Output of a DFT surrogate for materials that may not exist (not simulated directly)

We ran ML-DFT (r2SCAN) on the (100) surface of GaAg8Sn3Pt3Rh9 (Pmmm) and found that its surface energy γ is 1.32 J/m2.

When a (100)-oriented surface of Sc$_{2}$BiTe (Pbcm) is calculated with ML-DFT (r2SCAN), the work function Φ is 3.44 eV.

We ran ML-DFT (r2SCAN) on Co–Fe–B glass (37 at.% Co, 30 at.% Fe and 33 at.% B) (remark: a learned potential made the glass; the modulus is about 15% above a fully relaxed glass's) and found that its Young modulus is 212 GPa.

When BaB$_{2}$Te$_{4}$ (P2$_{1}$/c) (for T = 300 K) is calculated with ML-DFT (r2SCAN), the lattice thermal conductivity without isotope scattering is 0.77 W/(m K).

When Ca$_{3}$EuBr$_{8}$ (R$\bar{3}$m) is calculated with ML-r²SCAN+rVV10, the electron effective mass m* is 0.66 m0.

We ran ML-r²SCAN+rVV10 with HSE06 band edges on a TiAl (101)/LiGaO$_{2}$ (100) stack and found that its n-SBH is 0.92 eV.

We ran ML-DFT (r2SCAN) on ReRuB4 (P-6m2) and found that its shear modulus G is 234 GPa.

We ran ML-DFT (r2SCAN) on the LaCu$_{2}$–3C-SiC (110) interface and found that its interface energy E$_{int}$ is 1.57 J/m2.

We ran ML-DFT (r2SCAN) on the interface between crystalline Pd$_{3}$Sc and ZrO$_{2}$ (remark: a learned potential made the glass) and found that its unrelaxed work of separation is 2.94 J/m2.

When K$_{6}$PoO$_{6}$ (R$\bar{3}$) is calculated with ML-hybrid DFT (HSE06), the predicted electronic band gap is 2.66 eV.

When Ta$_{2}$ZnSi$_{3}$ (P$\bar{1}$) is calculated with ML-DFT (r2SCAN), the E$_{f}$ is -0.32 eV atom⁻¹.

We ran ML-DFT (r2SCAN) on Ag and Ge on each other's sites in YAg$_{2}$Ge (Fm$\bar{3}$m) (charge: 0) and found that its formation energy of a close antisite pair is 0.45 eV.

We ran ML-DFT (r2SCAN) on YMgSi$_{6}$Ni (P3) and found that its predicted electronic band gap is 0.00 eV.

We ran ML-hybrid DFT (HSE06) on H at an interstitial site (H$_{\mathrm{i}}$) in MgZn$_{3}$O$_{4}$ (Pmn2$_{1}$) (remark: further charges may be stable) and found that its (1+/0) defect level above the top of the valence band is 3.18 eV.

We ran ML-r²SCAN+rVV10 with HSE06 band edges on Fm$\bar{3}$m SrF$_{2}$ (110)/R$\bar{3}$m RbLaO$_{2}$ (10$\bar{1}$4) and found that its VBM of the film relative to the substrate is -3.72 eV.

When Ge vacancy migration in Li$_{7}$Ge$_{2}$B$_{3}$O$_{12}$ (P$\bar{4}$) (ion charge: 2, path: the easiest) is calculated with ML-r²SCAN on a learned potential's paths, the E$_{mig}$ is 1.74 eV.

We ran ML-DD-RSH-CAM on Ca incorporated on the La sublattice (Ca$_{\mathrm{La}}$) in LaOF (lanthanum oxide fluoride) (R$\bar{3}$m) (remark: further charges may be stable) and found that its (0/1-) defect level above the top of the valence band is 2.02 eV.

When SrBi2Ta2O9 (Cmc21) is calculated with ML-r²SCAN+rVV10 (remark: without LO-TO splitting), the maximum zone-center phonon frequency (no LO-TO splitting) is 928 1/cm.

We ran ML-DFT (r2SCAN) on a neutral Cu vacancy (V$_{\mathrm{Cu}}$) in AgCu$_{2}$ (P6$_{3}$/mmc) (at the Cu-rich extreme) and found that its defect formation energy is 0.73 eV.

We ran ML-r²SCAN with HSE06 band edges on Li incorporated on the Ca sublattice (Li$_{\mathrm{Ca}}$) in CaZrV$_{2}$O$_{8}$ (I$\bar{4}$m2) (under the most favorable growth conditions for the defect) (remark: further charges may be stable) and found that its defect formation energy at mid-gap is 1.19 eV.

When Ga$_{6}$Bi$_{3}$As$_{9}$Se$_{19}$ (Cmc2$_{1}$) is calculated with ML-r²SCAN+rVV10 (remark: without LO-TO splitting), the maximum zone-center phonon frequency (no LO-TO splitting) is 313 1/cm.

We ran ML-HSE06 + SOC on the Al$_{0.0625}$Ga$_{0.9375}$As$_{0.1875}$Sb$_{0.8125}$/In$_{0.25}$Al$_{0.75}$As$_{0.25}$P$_{0.75}$ heterojunction on a (001) InAs substrate (remark: this method failed a lab check) and found that its CBM of the second layer relative to the first layer is -0.08 eV.

When Pb incorporated on the Bi sublattice (Pb$_{\mathrm{Bi}}$) in CaMg$_{2}$Bi$_{2}$ (P$\bar{3}$m1) (under the most favorable growth conditions for the defect) is calculated with ML-r²SCAN+rVV10 with HSE06 band edges (remark: further charges may be stable), the defect formation energy at mid-gap is 0.05 eV.

When Mg$_{3}$Pt$_{4}$Zn$_{4}$ (Immm) is calculated with ML-DFT (r2SCAN), the ω$_{p}$ is 5.40 eV.